Surrogate-model predictions

Within surrogate HSE06, a Zn atom occupying a Si site paired with interstitial F in 3C-SiC (remark: shallow levels aren't counted) is found to have a -1/-3 level relative to the VBM of 2.08 eV.
The Be-on-Hf substitution paired with a single Li interstitial at nearest-neighbour distance in monoclinic HfO2 [P21/c] was studied in ML-HSE06 (remark: shallow levels aren't counted), where its transition level above valence band (+2/+1) equals 0.4 eV.